ML estimates for possibly hypothetical materials.

ML-r2SCAN run on Sc₃ZrIr₄ [R-3m] finished: elastic constant (C44) = 59.4 GPa